Machine-learning estimates, not calculations

When a film of cubic PrPt₂(100) on cubic NdTe(100) is calculated with estimated r²SCAN+rVV10, the ideal work of separation (W_sep) is 1.8 J/m².
We ran estimated r²SCAN+rVV10 on a film of hexagonal Be(0001) on rhombohedral NaYS₂(10-14) (remark: this method failed a lab check: work of separation) and found that its ideal work of separation (W_sep) is 0.67 J/m².
When Pn-3m SiC2N4(110) on P213 OsSi(110) is calculated with estimated r²SCAN+rVV10, the ideal work of separation (W_sep) is 1.12 J/m².
We ran estimated r²SCAN+rVV10 on a film of tetragonal BaTe₂(112) on orthorhombic SnS(100) and found that its ideal work of separation (W_sep) is 0.41 J/m².
When I4/mmm Li2CN2(100) on P63/mmc SrAgP(10-12) is calculated with estimated r²SCAN+rVV10, the ideal work of separation (W_sep) is 0.51 J/m².
When a film of hexagonal MgB₂(10-10) on tetragonal MnPt(110) is calculated with estimated r²SCAN+rVV10, the ideal work of separation (W_sep) is 3.66 J/m².
We ran estimated r²SCAN+rVV10 on a film of cubic VRh₃(100) on hexagonal Tc(0001) and found that its ideal work of separation (W_sep) is 5.38 J/m².
When a film of cubic MgAu(111) on tetragonal NbPd₃(101) is calculated with estimated r²SCAN+rVV10, the ideal work of separation (W_sep) is 3.23 J/m².